Estimated by a model fitted to DFT

Crystal & Theory & Work of separation (WoS) [J m-2] \\
\hline
P63/mmc Hf(10-11) on Fm-3m Au(110) & surrogate r²SCAN+rVV10 & 4.23 \\
RbCl (110)/Sb₂Se₃ (100) junction & surrogate r²SCAN+rVV10 & 0.19 \\
F-43m CuI(100) on Pnma SrSnO3(010) & surrogate r²SCAN+rVV10 & 0.82 \\
P-6m2 WN(10-10) on Im-3m V(100) & surrogate r²SCAN+rVV10 & 5.1 \\